# Estimates from a network trained on simulations for known or invented materials (not simulated directly)

At the ML-r²SCAN level, lanthanum indium germanide (La4In3Ge) (#25) shows a predicted band-gap energy of 0.00 eV.
At the ML-r²SCAN level, Li2In2SiSn2Pt2O14 (R3m) shows a directionally averaged lattice thermal conductivity κl at 300 K for a monoisotopic composition (Peierls–Boltzmann equation, r2SCAN) of 9.8 W m⁻¹ K⁻¹.
According to ML-HSE, LiInTeSe (#24) has a predicted band-gap energy of 2.35 eV.
According to ML-r²SCAN, the (102) surface plane of lanthanum iridium antimonide (LaIrSb2) (#129) has an electron work function of 3.88 eV.
At the ML-r²SCAN+rVV10 level, the Pm-3m Ca3PN(100)/F-43m NbIrBi(110) interface (remark: this method failed a lab check) shows an ideal work of separation of 1.95 J m⁻².
At the ML-HSE level, CsK2InAs2 (Pbcm) shows a predicted band-gap energy of 1.16 eV.
At the ML-r²SCAN+rVV10 with HSE06 band edges level, the Mg_N defect in MgIn2GeN4 (#121) (remark: further charges may be stable) shows a charge-state transition level (0/1+) referenced to the VBM of 1.82 eV.
At the ML-r²SCAN level, YSc2Au4In intermetallic (#166) shows a predicted band-gap energy of 0.00 eV.
At the ML-r²SCAN level, La14Mn6AlGa12Rh7 (I4mm) shows a predicted band-gap energy of 0.00 eV.
According to ML-HSE06+SOC, Si0.6875Ge0.3125/Ge0.96875Sn0.03125 on Ge(001) (remark: this method failed a lab check) has a conduction band offset of Ge0.96875Sn0.03125 with respect to Si0.6875Ge0.3125 of 0.49 eV.
At the ML-r²SCAN+rVV10 level, amorphous Hf53Pt47 oxide (remark: a learned potential made the glass) shows a Young's modulus (Y) of 112 GPa.
At the ML-r²SCAN+rVV10 with HSE06 band edges level, the Sb(0001)–KCl(110) interface shows an n-type Schottky barrier height of 3.51 eV.
According to ML-r²SCAN, Mg14GeCN12 (Ibam) (remark: without LO-TO splitting) has an ω_max(Γ) of 1365 1/cm.
According to ML-r²SCAN with HSE06 band edges, ErAu2 on a H-terminated diamond(001) substrate (remark: this method failed a lab check; 4f levels left out) has an n-type Schottky barrier height of 4.43 eV.
At the ML-HSE level, Ba2GaCr3S8 (C2) shows a predicted band-gap energy of 2.41 eV.
At the ML-r²SCAN+rVV10 and HSE06 level, indium aluminum sulfide (InAl3S4) (#194) shows a high-frequency dielectric constant of 5.82.
According to ML-HSE, ScInGeI2 (#98) has a predicted band-gap energy of 0.71 eV.
At the ML-r²SCAN level, La2YMg8Ge2Pd (#160) shows an enthalpy of formation of -0.41 eV per atom.
According to ML-r²SCAN, MnCr2N3 (Cmce) has a free-carrier plasma frequency of 2.04 eV.
According to ML-HSE, terbium gallium cobalt oxide (Tb2GaCoO6) (#14) has a static dielectric constant κ of 16.0.
According to ML-r²SCAN+U, Nb2VO6 (Pbcn) has an enthalpy of formation of -2.90 eV per atom.
According to ML-r²SCAN, ZrVSi on an α-Ga2O3(0001) substrate has an interfacial energy σ of -3.09 J m⁻².
According to ML-r²SCAN, CoMo (P213) has an average linear thermal expansion coefficient at 300 K of 8.1 ppm/K.
According to ML-r²SCAN+rVV10, melt-quenched amorphous C0.79Si0.13B0.08 (2.672 g/cm3) (remark: a learned potential made the glass) has a Young's modulus (Y) of 323 GPa.